Surrogate-model predictions

film of Pm-3m LaB6 (111) on Fm-3m Rh2P (111) by estimated r²SCAN+rVV10 -> work of separation 2.06 J/m²
film of Fm-3m NdTe (100) on P4/mmm PdHg (101) by estimated r²SCAN+rVV10 -> work of separation 1.48 J/m²
film of P-3m1 Pd3P2S8 (0001) on P3_121 Te (10-10) by estimated r²SCAN+rVV10 -> work of separation 0.15 J/m²
film of C2/m TaTe2 (20-1) on P4/mbm Nb3Si2 (110) by estimated r²SCAN+rVV10 -> work of separation 1.85 J/m²
Pm-3n Nb3Pt(110) on Fm-3m Cu(100) by estimated r²SCAN+rVV10 -> work of separation 3.68 J/m²
film of P6_3/mcm Nb5N6 (10-12) on I4/mmm TiAl3 (101) by estimated r²SCAN+rVV10 -> work of separation 3.4 J/m²
film of I-42m Cu2CdGeTe4 (001) on R-3m RbSmS2 (10-14) by estimated r²SCAN+rVV10 -> work of separation 0.57 J/m²
film of P2_1/c SrNb2O6 (010) on R3c BiFeO3 (11-20) by estimated r²SCAN+rVV10 -> work of separation 1.66 J/m²
Pm-3m MgAg(111) on P4/nmm SmSF(001) by estimated r²SCAN+rVV10 (remark: this method failed a lab check: work of separation) -> work of separation 1.12 J/m²
Pnma IrGe(001) on R-3m GeSb2Te4(0001) by estimated r²SCAN+rVV10 (remark: this method failed a lab check: work of separation) -> work of separation 0.81 J/m²
P63/mmc PtSn(10-10) on P-6m2 TaN(10-10) by estimated r²SCAN+rVV10 -> work of separation 1.1 J/m²
film of P6_3/mmc PdTe (10-10) on P6_3/mmc Cr2AlC (10-10) by estimated r²SCAN+rVV10 -> work of separation 1.36 J/m²
film of F-43m ZnSe (110) on P4/nmm CaHBr (001) by estimated r²SCAN+rVV10 -> work of separation 0.24 J/m²
film of Pm-3m LaCd (110) on R-3 MgTiO3 (01-12) by estimated r²SCAN+rVV10 (remark: this method failed a lab check: work of separation) -> work of separation 1.42 J/m²
Fd-3m ScNi2(100) on I4/mcm Ni2B(101) by estimated r²SCAN+rVV10 -> work of separation 4.05 J/m²
film of Fm-3m Cu (111) on P4/nmm BaHCl (101) by estimated r²SCAN+rVV10 (remark: this method failed a lab check: work of separation) -> work of separation 0.77 J/m²
film of I4_1md NbAs (001) on Pm-3m Ca3SnO (100) by estimated r²SCAN+rVV10 (remark: this method failed a lab check: work of separation) -> work of separation 1.69 J/m²
film of Pm-3m ScAl3 (100) on P-3m1 La2O3 (0001) by estimated r²SCAN+rVV10 (remark: this method failed a lab check: work of separation) -> work of separation 1.28 J/m²
film of Pm-3n Mo3Ga (110) on F-43m SiGe (110) by estimated r²SCAN+rVV10 (remark: this method failed a lab check: work of separation) -> work of separation 3.89 J/m²
film of Pca2_1 PtGeSe (010) on Cmcm SnSe (010) by estimated r²SCAN+rVV10 -> work of separation 0.46 J/m²
Cmcm BaPd(111) on Cmcm YGe3(010) by estimated r²SCAN+rVV10 -> work of separation 1.98 J/m²
Ca(001) on CaZrO3(001) (orthorhombic perovskite structure) by estimated r²SCAN+rVV10 (remark: this method failed a lab check: a work of adhesion's change between two substrates) -> work of separation 1.06 J/m²
film of P4_2/n Nb3Si (110) on Pnma ScAlO3 (001) by estimated r²SCAN+rVV10 (remark: this method failed a lab check: work of separation) -> work of separation 2.37 J/m²
film of P2_13 PtAl (110) on P-6m2 MoC (10-10) by estimated r²SCAN+rVV10 -> work of separation 3.21 J/m²